At the ML-r2SCAN meta-GGA level, amorphous silicon scandium oxynitride (Sc/(Si+Sc) = 0.05, N/(N+O) = 0.5) (remark: a learned potential made the glass) shows a static relative permittivity ε_r of 6.74.
At the ML-r2SCAN meta-GGA level, amorphous silicon boron zirconium oxynitride (B/(Si+B+Zr) = 0.27, Zr/(Si+B+Zr) = 0.07, N/(N+O) = 0.43) (remark: a learned potential made the glass) shows a static relative permittivity ε_r of 6.13.
At the ML-r2SCAN meta-GGA level, amorphous Sn35Se27La22Zn16 oxide (remark: a learned potential made the glass) shows a static relative permittivity ε_r of 14.6.
At the ML-r2SCAN meta-GGA level, amorphous Ga0.13Ge0.14Te0.44Se0.29 (remark: a learned potential made the glass) shows a static relative permittivity ε_r of 19.5.
At the ML-r2SCAN meta-GGA level, amorphous Si64Al24K12 oxide (remark: a learned potential made the glass) shows a static relative permittivity ε_r of 5.06.
At the ML-r2SCAN meta-GGA level, amorphous W55Hf25Si16Nb4 oxide (remark: a learned potential made the glass) shows a static relative permittivity ε_r of 9.5.
At the ML-r2SCAN meta-GGA level, amorphous Al42Sn5Te53 (remark: a learned potential made the glass) shows a static relative permittivity ε_r of 13.9.
At the ML-r2SCAN meta-GGA level, amorphous silicon magnesium oxynitride (Mg/(Si+Mg) = 0.22, N/(N+O) = 0.39) (remark: a learned potential made the glass) shows a static relative permittivity ε_r of 7.19.
At the ML-r2SCAN meta-GGA level, amorphous In14Sc15Te71 (remark: a learned potential made the glass) shows a static relative permittivity ε_r of 25.9.
At the ML-r2SCAN meta-GGA level, amorphous Hf0.36Ta0.28Nb0.22Y0.14O2.18 (remark: a learned potential made the glass) shows a static relative permittivity ε_r of 19.5.
According to ML-r2SCAN meta-GGA, amorphous Ge0.67Hf0.2Te0.13O2 (remark: a learned potential made the glass) has a static relative permittivity ε_r of 9.2.
At the ML-r2SCAN meta-GGA level, amorphous Ag31Si6Lu7Se56 (remark: a learned potential made the glass) shows a static relative permittivity ε_r of 17.4.